The following values are all machine-learning estimates of the named functional's results, rather than calculations or measurements. Some random noise has been added.

In the ML-estimated r2SCAN description of an interstitial Cu atom in the interfacial region of ScIn3 (relaxed from COD 1539387)/Si(001) (remark: an idealized interface), the segregation energy is -1.30 eV.
For S substituting for Si at the Y/Si(111) interface (remark: an idealized interface), the best-site segregation energy at the ML-estimated r2SCAN level of theory is -5.5 eV.
For Ni at an interstitial site at the amorphous Ga0.7La0.3O1.5/Si(001) interface (remark: an idealized interface; a learned potential made the glass), ML-estimated r2SCAN gives the segregation energy (minimum dopant energy over interface sites minus its energy within the semiconductor) as about -0.31 eV.
For one Se atom in place of a host Si atom at an interface site in the TaB/SiGe(110) stack (remark: an idealized interface), ML-estimated r2SCAN gives the interfacial segregation energy as -2.34 eV.
Based on ML-estimated r2SCAN, the interfacial segregation energy (energy at the preferred interface site, taking the semiconductor interior as zero) for one H atom in an interstitial position at the interface of Ca on Ge(001) (remark: an idealized interface) is estimated at -0.8 eV.
We consider the La/Ge(110) heterointerface hosting Al on a host lattice site (remark: an idealized interface), for which the ML-estimated r2SCAN interface segregation energy (lowest-energy interface site minus semiconductor bulk site) is about -0.72 eV.
Result for Cr at an interstitial site at the V3Si/SiGe(001) interface (remark: an idealized interface), ML-estimated r2SCAN level, dopant segregation energy: about -2.8 eV.
For a single Au interstitial at the interface between ZrW2 and Si(001) (remark: an idealized interface), the minimum segregation energy (interface minus semiconductor interior, at the most favourable site) at the ML-estimated r2SCAN level of theory is -3.0 eV.
Checked the ML-estimated r2SCAN segregation energy (minimum dopant energy over interface sites minus its energy within the semiconductor) for an interstitial Ag atom located at the Si(111)/ScSi (CrB type) boundary (remark: an idealized interface) and got -0.98 eV.
The ML-estimated r2SCAN data give the segregation energy per atom (most stable interface position minus a position inside the semiconductor) for the H_i defect at the V3Si (A15)/Si(110) interface (remark: an idealized interface) as -0.9 eV.
According to ML-estimated r2SCAN, the interfacial segregation energy for Al on the Ge sublattice at the boundary between Ge(001) and a film of Cu (remark: an idealized interface) equals -0.7 eV.
Method: ML-estimated r2SCAN; property: minimum segregation energy (interface minus semiconductor interior, at the most favourable site); structure: the C-on-Si substitution at the boundary between Si(001) and a film of Ba (remark: an idealized interface); value: -0.11 eV.
Within ML-estimated r2SCAN, the dopant segregation energy (best interface site relative to the semiconductor interior, negative if the interface is preferred) for the Ir2Si/Si(111) interface with substitutional Ga on the Si site (remark: an idealized interface) comes to -0.5 eV.
Our ML-estimated r2SCAN estimate of the dopant segregation energy (positive if the dopant prefers the semiconductor interior to every interface site) for a single Al interstitial at the plane of contact between V4As3 (relaxed from COD 1527137) and Si(111) (remark: an idealized interface) is -2.1 eV.
Result for the Zn/Si(110) heterointerface hosting the Mo_i defect (remark: an idealized interface), ML-estimated r2SCAN level, solute segregation energy (energy with the dopant at its preferred interface site less that with it in the semiconductor): about -1.8 eV.
With ML-estimated r2SCAN, the segregation energy for Sb on the Si sublattice where NbH2 (relaxed from COD 9009022) meets Si(110) (remark: an idealized interface) is -1.0 eV.
Based on ML-estimated r2SCAN, the energy of segregation (dopant at the optimal interface site minus dopant in the semiconductor) for an extra Cl atom between lattice sites at the ErSi/Si(110) interface (remark: an idealized interface) is estimated at about -4.1 eV.
